| crystal | symmetry | functional | abs. cross section per particle volume (small sphere in water, 700–1350 nm) [μm²/μm³] |
|---|---|---|---|
| TaNbAl4Pt6 | Cmmm | ML-DFT (r2SCAN) | 4.62 |
| tetragonal N<sub>6</sub>GeAl | P4/mmm | ML-DFT (r2SCAN) | 13.7 |
| monoclinic CaAu<sub>7</sub>In<sub>2</sub>Si<sub>2</sub> | C2/m | ML-DFT (r2SCAN) | 3.99 |
| orthorhombic Ni<sub>4</sub>Si<sub>3</sub> | Pnma | ML-DFT (r2SCAN) | 5.27 |
| triclinic HfTi<sub>4</sub>Bi<sub>2</sub>As | P-1 | ML-DFT (r2SCAN) | 4.97 |
| SrZnBi3 | Pmn21 | ML-r2SCAN+rVV10 | 4.97 |
| CsRuTe2 | P21 | ML-r2SCAN+rVV10 | 4.49 |
| orthorhombic Sc<sub>2</sub>Ga<sub>2</sub>Sn | Fdd2 | ML-DFT (r2SCAN) | 4.83 |
| WMnRuZn | F-43m | ML-DFT (r2SCAN) | 3.64 |
| orthorhombic Sr<sub>3</sub>Au<sub>8</sub> | Immm | ML-DFT (r2SCAN) | 8.15 |
| hexagonal CaLaSn<sub>8</sub>B<sub>2</sub> | P6/mmm | ML-DFT (r2SCAN) | 3.22 |
| YCu6Si4Ni7 | Pm | ML-DFT (r2SCAN) | 5.15 |
| TeIn2Sb2 | R-3m | ML-r2SCAN+rVV10 | 2.54 |
| orthorhombic Pd<sub>5</sub>Zn<sub>2</sub>In | Cmmm | ML-DFT (r2SCAN) | 4.55 |
| tetragonal K<sub>2</sub>MgGa<sub>3</sub>Al<sub>4</sub> | P-4m2 | ML-DFT (r2SCAN) | 4.68 |
| RhCr2O6 | P42/mnm | ML-r2SCAN+U | 14.9 |